Estimates from a network trained on simulations for possibly hypothetical materials (not first-principles results).

* NiGe(210)/Pt(111) interface: ML-r2SCAN+rVV10 (remark: this method failed a lab check) work of separation W$_{sep}$ 3.22 J/m²
* O-terminated PdCoO$_{2}$(0001)/Co(0001) interface: ML-r2SCAN+rVV10 (remark: this method failed a lab check) work of separation W$_{sep}$ 3.40 J/m²